Values estimated by a neural network for materials that may not exist (not calculations):

CrBeCs2Se4 [Fddd]
functional: ML-r²SCAN and r²SCAN+rVV10
optical dielectric constant: 4.86

CrSrTiO6 [P-1]
functional: ML-r²SCAN+U
optical dielectric constant: 4.08

BaLa3As3S [Pmmn]
functional: ML-r2SCAN
ε_elec from r2SCAN: 10.9

barium thioaluminate (BaAl2S4) [Cccm]
functional: ML-r²SCAN and r²SCAN+rVV10
optical dielectric constant: 4.09